* Ir3RuO8 (space group P-3m1): ML-r2SCAN meta-GGA predicted band gap 0.0 eV
* Eu3Mg5Ge4I6Br3 (space group No. 129): ML-r2SCAN+rVV10 predicted band gap 0.0 eV
* Cu2O(SeO4) (space group I41/amd): ML-r2SCAN+U predicted band gap 1.7 eV
* Sr2Pr2O5 (space group R-3m): ML-r2SCAN meta-GGA (remark: 4f levels left out) predicted band gap 3.9 eV
* Hf9H9N5O (space group No. 2): ML-r2SCAN+rVV10 predicted band gap 0.0 eV
* Rb6OCl4 (space group No. 167): ML-r2SCAN meta-GGA predicted band gap 2.1 eV
* CaLaZn12 (space group No. 123): ML-r2SCAN meta-GGA predicted band gap 0.0 eV
* RbAl5 (space group No. 31): ML-r2SCAN+rVV10 predicted band gap 0.0 eV